crystal; functional; unrelaxed work of separation W_sep [J m-2]
monolayer Sb2Te3 on Ca2N; ML-r2SCAN+rVV10; 2.02
1L-MoSSe (Se side down) contacted by Ti2CCl2; ML-r2SCAN+rVV10; 0.29